crystalline IrTa on top of amorphous Al2O3 / ML-DFT-r2SCAN (remark: a learned potential made the glass) / ideal work of separation with unrelaxed surfaces 3.35 J/m2
largely disordered Ta3Re on top of amorphous HfO2, with 2 O/nm² at the interface / ML-DFT-r2SCAN (remark: a learned potential made the glass) / ideal work of separation with unrelaxed surfaces 3.59 J/m2
crystalline HfTiN2 on top of amorphous HfSiO4 / ML-DFT-r2SCAN (remark: a learned potential made the glass) / ideal work of separation with unrelaxed surfaces 1.50 J/m2
crystalline TiTaN2 on top of amorphous Al2O3 / ML-DFT-r2SCAN (remark: a learned potential made the glass) / ideal work of separation with unrelaxed surfaces 0.88 J/m2